Learned estimates of DFT results for known or invented materials

Calculations on Cc Cu2GeSe3(010) on P-4m2 CdZnTe2(100) [zincblende (110)], fit 2 with ML-r²SCAN+rVV10 with HSE06 band edges yield a VBO (Cu$_{2}$GeSe$_{3}$ relative to CdZnTe$_{2}$) of 0.3 eV.
With ML-r²SCAN+rVV10 with HSE06 band edges, we obtain for Fm-3m SrF2(110) on R-3m Sb2Te2Se(0001) a VBO (SrF$_{2}$ relative to Sb$_{2}$Te$_{2}$Se) of -4.1 eV.
With ML-r²SCAN+rVV10 with HSE06 band edges, we obtain for an antiperovskite Sr$_{3}$BiN(110)/cubic PtP$_{2}$(110) stack, fit 2 a VBO (Sr$_{3}$BiN relative to PtP$_{2}$) of 0.8 eV.
Calculations on a tetragonal TmOI(001)/trigonal GeO$_{2}$(10$\bar{1}$0) stack with ML-r²SCAN+rVV10 with HSE06 band edges (remark: 4f levels left out) yield a VBO (TmOI relative to GeO$_{2}$) of 2.8 eV.
Calculations on Fm-3m LiF(100) on I-42d CuInTe2(110) with ML-r²SCAN+rVV10 with HSE06 band edges yield a VBO (LiF relative to CuInTe$_{2}$) of -5.0 eV.
With ML-r²SCAN+rVV10 with HSE06 band edges, we obtain for a trigonal Pr$_{2}$O$_{3}$(0001)/β-BaCu$_{4}$S$_{3}$(011) stack (remark: 4f levels left out) a VBO (Pr$_{2}$O$_{3}$ relative to BaCu$_{4}$S$_{3}$) of -2.2 eV.
Calculations on a cubic RbCl(100)/tetragonal ZnF$_{2}$(100) stack with ML-r²SCAN+rVV10 with HSE06 band edges yield a VBO (RbCl relative to ZnF$_{2}$) of 1.8 eV.
With ML-r²SCAN+rVV10 with HSE06 band edges, we obtain for R-3m Bi2Te2S(0001) on P63/m Si3N4(0001) a VBO (Bi$_{2}$Te$_{2}$S relative to Si$_{3}$N$_{4}$) of 0.2 eV.
With ML-r²SCAN+rVV10 with HSE06 band edges, we obtain for a trigonal La$_{2}$O$_{3}$(0001)/trigonal BaMg$_{2}$Sb$_{2}$(0001) stack a VBO (La$_{2}$O$_{3}$ relative to BaMg$_{2}$Sb$_{2}$) of -3.1 eV.
Calculations on a rhombohedral SrZrN$_{2}$(10$\bar{1}$4)/cubic NaBr(100) stack with ML-r²SCAN+rVV10 with HSE06 band edges yield a VBO (SrZrN$_{2}$ relative to NaBr) of 3.1 eV.
Calculations on a cubic BaZrO$_{3}$(110)/orthorhombic Sb$_{2}$Se$_{3}$(100) stack with ML-r²SCAN+rVV10 with HSE06 band edges yield a VBO (BaZrO$_{3}$ relative to Sb$_{2}$Se$_{3}$) of -1.7 eV.
Calculations on a tetragonal AgLaOS(001)/rhombohedral NdAlO$_{3}$(11$\bar{2}$0) stack with ML-r²SCAN+rVV10 with HSE06 band edges (remark: 4f levels left out) yield a VBO (AgLaOS relative to NdAlO$_{3}$) of 2.7 eV.